Machine-learning estimates, not calculations

ML-predicted HSE06 gives Cu substituting for Hf and the La-on-Hf substitution side by side in monoclinic HfO2 in P21/c (remark: shallow levels aren't counted) a transition level above valence band (+1/0) of 0.4 eV.

surrogate hybrid DFT (HSE06) gives a defect pair of interstitial vanadium and selenium on the carbon site in β-carborundum an E_bind (positive if bound) for (Se(C)-vanadium(i))³⁺ formed from Se(C)²⁺ + vanadium(i)⁺ of -0.82 eV.